Values estimated by a neural network.

LuOI (2L) was studied in ML-r2SCAN+rVV10 (remark: this method failed a lab check), where its work of separation equals 0.26 J/m².